crystal & space group & system & functional & migration energy [eV] \\
\hline
monoclinic La$_{4}$N$_{3}$ & C2/m & lanthanum vacancy diffusion, path: the easiest & ML-r2SCAN+rVV10 on a learned potential's paths & 1.12 \\